formula; symmetry; case; theory; remark; result
I4/mcm CuAl2(101) on F-43m InAs(110); -; -; ML-r2SCAN+rVV10 with HSE06 band edges; this method failed a lab check; E_c − E_F at the interface -0.44 eV
Li2MgZnAs2; P-4m2; Zn migration by the interstitial mechanism, charge: 3, path: the easiest; ML-r2SCAN+rVV10 on a learned potential's paths; -; migration energy barrier 0.52 eV